Estimates for ideal, clean interfaces

When LaRh(111)/ThP(100) is calculated with surrogate r2SCAN+rVV10, the work of separation is 1.77 J/m².